Predictions of a model fitted to DFT for materials that may not exist (not first-principles results).

BiIrMn (space group F-43m) was studied in ML-r2SCAN meta-GGA, where its estimated energy gap equals 0.00 eV.

Within ML-r2SCAN meta-GGA, TaCuLi2Te4 (space group P-42m) is found to have an estimated energy gap of 1.64 eV.

Within ML-r2SCAN meta-GGA, AlPtRhLa (space group F-43m) is found to have an estimated energy gap of 0.00 eV.

Within ML-r²SCAN+rVV10, BeHf2Sr2P2Se12 (space group Cmc2_1) is found to have an estimated energy gap of 1.31 eV.